Approximate values from a learned model for real and hypothetical materials.

Calculations on the Xe (111)/NbBO4 (110) heterointerface with ML-r2SCAN+rVV10 with HSE06 band edges yield a VBO (Xe − NbBO4) of 1.4 eV.
Calculations on titanium zirconium tungsten oxide (TiZrWO7) in P21/m with ML-r2SCAN+rVV10 yield an estimated band gap of 2.7 eV.
With ML-r2SCAN+rVV10 with HSE06 band edges, we obtain for the InGaP2 (001) [zincblende (100)]/SiSe2 (100) heterointerface a VBO (InGaP2 − SiSe2) of 1.9 eV.
Calculations on PtRh on an Al2O3 substrate, with 7 O/nm² at the interface with ML-r²SCAN (remark: a learned potential made the glass) yield a rigid work of separation of 1.5 J m-2.
Calculations on a-SiBOxNy (Si:B = 65:35, O:N = 94:6) with ML-r2SCAN+rVV10 (remark: a learned potential made the glass) yield a Young's modulus of 54 GPa.
With ML-r2SCAN+rVV10, we obtain for a film of TaN (10-10) [P-6m2] on AgInO2 (01-12) (remark: this method failed a lab check) an ideal work of separation of 1.4 J m-2.
With ML-r2SCAN+rVV10, we obtain for PbInTe3 in P21/m an incompressibility of 29 GPa.
Calculations on amorphous Ga54In28Al12Sn6 oxide with ML-r2SCAN+rVV10 (remark: a learned potential made the glass) yield a mass per unit volume of 5.6 g cm⁻³.